Predictions of a model fitted to DFT for materials that may not exist (not calculations)

formula; space group; case; theory; defect formation energy [eV]
B6 La1 O18 Rh1 Sr6; P-1; neutral V_B center, at the B-rich extreme; ML-r2SCAN; 7.87
Sm2Ga6Ag3; P-62m; neutral Ga vacancy, Ga-rich; ML-r2SCAN; 1.00
Pd2 Si4 Th3; C2/m; neutral V_Th center, at the Th-rich extreme; ML-r2SCAN; 4.32
Ga1 N6 P3; P2₁2₁2₁; neutral V_N center, at the N-rich extreme; ML-r2SCAN+rVV10; 3.10
Al1 Ga1 S5 Sr2; Cmc2₁; neutral V_Al center, at the Al-rich extreme; ML-r2SCAN+rVV10; 5.57
In1 Pd3 Sr3; Cmcm; neutral V_In center, at the In-rich extreme; ML-r2SCAN; 1.72
RuRhPt6; P4/mmm; neutral Rh vacancy, Rh-rich; ML-r2SCAN; 0.47
HfNbONS2; R3m; neutral O vacancy, O-rich; ML-r2SCAN+rVV10; 5.41